Estimates for ideal, clean interfaces

Formula & Functional & Remark & Result \\
\hline
P42/n Zr3Ge(100) on P63/mmc Er(10-10) & surrogate r2SCAN+rVV10 & - & separation work 2.85 J/m^2 \\
CuZn(110) deposited on Ti$_2$N(111) & surrogate r2SCAN+rVV10 & this method has passed no lab check, and failed one on pairs that react & ideal work of separation (W$_{sep}$) 2.56 J/m^2 \\
Fm-3m Rh(110) on I-4 ZnAl2Se4(100) & surrogate r2SCAN+rVV10 & this method failed a lab check: work of separation & separation work 1.96 J/m^2 \\
P63/mmc Ru2B3(10-11) on Pnma PtSi(011) & surrogate r2SCAN+rVV10 & - & separation work 3.06 J/m^2 \\
ThN(100)/MgO(100) interface & surrogate r2SCAN+rVV10 & this method failed a lab check: work of separation & separation work 0.62 J/m^2 \\
Al(110)/Nd$_2$O$_2$S(0001) interface & surrogate r2SCAN+rVV10 & this method failed a lab check: work of separation & separation work 1.07 J/m^2 \\
Co$_2$FeAl(110)/Zr$_5$Te$_4$(100) interface & surrogate r2SCAN+rVV10 & - & separation work 1.39 J/m^2 \\
cubic ZrO$_2$(110)/YNbO$_4$(010) interface & surrogate r2SCAN+rVV10 & - & separation work 1.31 J/m^2 \\
YSb(100)/PdCoO$_2$(01$\bar{1}$5) interface & surrogate r2SCAN+rVV10 & - & separation work 2.22 J/m^2 \\
Bi$_2$Ru$_2$O$_7$(110)/Rb$_2$TeCl$_6$(110) interface & surrogate r2SCAN+rVV10 & this method failed a lab check: work of separation & separation work 0.62 J/m^2 \\
Nb$_3$Te$_4$(10$\bar{1}$0)/SrTa$_2$O$_6$(100) interface & surrogate r2SCAN+rVV10 & this method failed a lab check: work of separation & separation work 1.21 J/m^2 \\
CaPtO$_3$(110)/NaBr(110) interface & surrogate r2SCAN+rVV10 & - & separation work 0.84 J/m^2 \\
LiGa(110)/BaPbO$_3$(121) interface & surrogate r2SCAN+rVV10 & this method failed a lab check: work of separation & separation work 3.43 J/m^2 \\
Pd(111)/PtCoO$_2$(0001) interface & surrogate r2SCAN+rVV10 & - & separation work 5.17 J/m^2 \\
P42/mnm MoO2(101) on P63/mmc MnTe(10-12) & surrogate r2SCAN+rVV10 & this method failed a lab check: work of separation & separation work 1.26 J/m^2 \\
TaO$_2$(100)/CoSi$_2$(111) interface & surrogate r2SCAN+rVV10 & - & separation work 1.37 J/m^2 \\
Ru(0001)/Rh(100) interface & surrogate r2SCAN+rVV10 & - & separation work 5.21 J/m^2 \\
NiSi$_2$(111)/Si(110) interface & surrogate r2SCAN+rVV10 & this method failed a lab check: work of separation & separation work 2.07 J/m^2 \\
IrSi(011)/TmAu(100) interface & surrogate r2SCAN+rVV10 & - & separation work 3.66 J/m^2 \\
TiAl$_3$(001)/Ir$_3$Si(101) interface & surrogate r2SCAN+rVV10 & - & separation work 4.92 J/m^2 \\
I4/mcm Hf2Si(001) on Pm-3m BaMoO3(100) & surrogate r2SCAN+rVV10 & - & separation work 3.83 J/m^2 \\
Fm-3m Rh(100) on I-4 Ni3P(110) & surrogate r2SCAN+rVV10 & - & separation work 3.72 J/m^2 \\
Mo(111)/In$_6$S$_7$(001) interface & surrogate r2SCAN+rVV10 & this method failed a lab check: work of separation & separation work 2.7 J/m^2 \\
TiO$_2$(112) (I4$_1$/amd)/BaWO$_4$(001) interface & surrogate r2SCAN+rVV10 & - & separation work 1.07 J/m^2 \\
Ti(0001)/YB$_4$(110) interface & surrogate r2SCAN+rVV10 & - & separation work 4.54 J/m^2 \\
CoGe$_2$(110)/BaSnO$_3$(100) interface & surrogate r2SCAN+rVV10 & this method failed a lab check: work of separation & separation work 1.63 J/m^2 \\
Pm-3n V3Si(100) on Fm-3m NiSi2(111) & surrogate r2SCAN+rVV10 & - & separation work 3.7 J/m^2 \\
Ca(001) deposited on ZnO(11$\bar{2}$0) & surrogate r2SCAN+rVV10 & this method failed a lab check: a work of adhesion's change between two substrates & ideal work of separation (W$_{sep}$) 1.81 J/m^2 \\
I4/mmm ZrH2(101) on Pnma NiSi(011) & surrogate r2SCAN+rVV10 & - & separation work 2.39 J/m^2 \\
RuB$_2$(100)/BaAg$_5$(10$\bar{1}$0) interface & surrogate r2SCAN+rVV10 & - & separation work 2.34 J/m^2 \\
Se(10$\bar{1}$0)/LaOBr(001) interface & surrogate r2SCAN+rVV10 & - & separation work 0.21 J/m^2 \\
Ti$_2$GaC(0001)/ZnGeP$_2$(101) interface & surrogate r2SCAN+rVV10 & this method failed a lab check: work of separation & separation work 3.3 J/m^2 \\